Machine-learning estimates.

At the ML-DFT-r2SCAN level, Ta8MnSi2Ru (R3) shows an absolute value of the spin polarization at EF of 0.9 %.
At the ML-DFT-r2SCAN level, CoMg3Sr4 (P4/mmm) shows a bare conduction-electron plasma energy Ep of 3.38 eV.
At the ML-DFT-r2SCAN level, Na2Hf4N (Fd-3m) shows a C11 of 139 GPa.
According to ML-r2SCAN shifted to the HSE06 gap, Ag3FeS3 (P21/c) has a 589 nm refractive index of 3.65.
According to ML-DFT-r2SCAN, Th3Li4Si4 (Immm) has a volume per atom of 20.1 Å^3/atom.
According to ML-r2SCAN+rVV10, SnMgAg2S4 (I-42m) has an energy separation ΔE to the next valence band of 0.004 eV.
At the ML-DFT-r2SCAN level, Ba2Sn2GeO8 (Pm) shows an estimated derivative of the band gap with respect to ln V of -4.12 eV.
According to ML-r2SCAN+rVV10, Au7Bi9Sn4Se7S14 (Pm) has a calculated density of 7.57 g/cm^3.
At the ML-DFT-HSE06 level, KDP (potassium dihydrogen phosphate) (I-42d) shows an estimated Eg (with SOC) of 7.53 eV.
At the ML-DFT-r2SCAN level, ErOHSe (C2/m) shows a highest polar LO phonon frequency of 3768 cm-1.
According to ML-r2SCAN+rVV10, SnCs2Si2Se6 (R3) has a density of states effective mass for electrons of 1.71 m_0.
At the ML-DFT-r2SCAN level, Ga2LaB2C (I4/mmm) shows a lightness (L*) of 74.8.
At the ML-r2SCAN+U level, GaNiBi2O6 (R3) shows a ∂Eg/∂p of -9 meV/GPa.
At the ML-DFT-r2SCAN level, BiNbY3N (P-3m1) shows a ratio of absorption cross-section to particle volume for a small sphere suspended in water at wavelengths of 400 to 700 nm of 18.2 μm²/μm³.
At the ML-r2SCAN+rVV10 level, Cd9SbAs2I6Br3 (Pm) shows an estimated minimum direct energy gap of 1.38 eV.
According to ML-DFT-r2SCAN, HfZr2Nb2 (P21/m) has a smallest eigenvalue of the unscreened plasma frequency tensor of 2.71 eV.
At the ML-DFT-r2SCAN level, Zn2Ni3Ge2 (R-3m) shows a C11 of 237 GPa.
According to ML-DFT-r2SCAN, InAg6V5 (Immm) has an energy width ΔE of the hyperbolic window of 0.000 eV.
According to ML-DFT-r2SCAN, layered perovskite Ti3La2Na2O10 has a c-axis hole mass mh,c of 13.7 m_0.
At the ML-r2SCAN+rVV10 level, CuAgPSe4 (I-4) shows a N(EF) including spin-orbit coupling of 0.82 per eV per atom.
According to ML-DFT-r2SCAN, Ga2SrSi2O8 feldspar has a highest polar LO phonon frequency of 1111 cm-1.
According to ML-DFT-r2SCAN, In9PdLa (P63/mmc) has an interband contribution to ε2 at 0.5 eV of 139.
According to ML-DFT-r2SCAN, Co3La3Ga2 (P4/mmm) has a net magnetic moment μ of 0.001 μB/atom.
According to ML-DFT-r2SCAN, GaCu2RhMg4 (R-3m) has a longitudinal sound velocity of 5.03 km/s.